Within ML-r2SCAN, MgCu6Zn5 (P3m1) is found to have an E_form of -0.09 eV per atom.
Mn2GeO6 (P42/mnm) was studied in ML-HSE06, where its predicted band gap equals 2.13 eV.
a-In-Te-Sb (33 at.% Te and 18 at.% Sb, balance In) was studied in ML-r2SCAN+rVV10 (remark: a learned potential made the glass), where its mass density ρm equals 6.16 g/cc.
Selenium-site bromine (Br_{Se}) in Er2MgSe4 spinel was studied in ML-HSE06 (remark: further charges may be stable; 4f levels left out), where its (+/0) CTL above the VBM equals 2.17 eV.